Crystal; Method; Remark; Energy of formation [eV per atom]
non-crystalline Ga48Si8Te18Se26; ML-r²SCAN+D3; a learned potential made the glass; -0.4
non-crystalline Mg0.49La0.27Si0.24O0.837N0.359; ML-r2SCAN; a learned potential made the glass; -2.5
amorphous Al52Ta33Si15 oxide; ML-r2SCAN; a learned potential made the glass; -3.0
amorphous Sb47Sr46Ti7 oxide; ML-r2SCAN; a learned potential made the glass; -2.5
non-crystalline Si0.44Y0.31Ta0.25O1.77N0.133; ML-r2SCAN; a learned potential made the glass; -3.1
non-crystalline 29.9Al2O3·59.7SiO2·10.4TiO2; ML-r2SCAN; a learned potential made the glass; -3.0
amorphous As19Se68Te13; ML-r²SCAN+D3; a learned potential made the glass; 0.0
non-crystalline Ga10Si36Te14S40; ML-r²SCAN+D3; a learned potential made the glass; -0.4
amorphous Sb98Ta2 oxynitride with 26% N; ML-r2SCAN; a learned potential made the glass; -1.3
non-crystalline Si0.56Al0.44O1.295N0.324; ML-r2SCAN; a learned potential made the glass; -2.6
amorphous Si52Y36Al12 oxynitride with 27% N; ML-r2SCAN; a learned potential made the glass; -2.7
amorphous Sb30Ge30Se33S7; ML-r²SCAN+D3; a learned potential made the glass; -0.1